Task: estimate the ML-r2SCAN meta-GGA result for the (11-29) surface of VCrFe2Ag6Pd6W2 [R3, rhombohedral].
Answer: work function φ 4.52 eV

Q: What does ML-r2SCAN meta-GGA give for the (011) surface of ZnMo4Pt [P21212]?
A: The work function φ is 4.35 eV.

Q: What does ML-r2SCAN meta-GGA give for the (001) surface of ZnSn2Sb3 [P-4m2]?
A: The work function φ is 4.62 eV.

Task: estimate the ML-r2SCAN meta-GGA result for the (11-1) surface of ZrTi2IrOs [P21/m].
Answer: work function φ 3.67 eV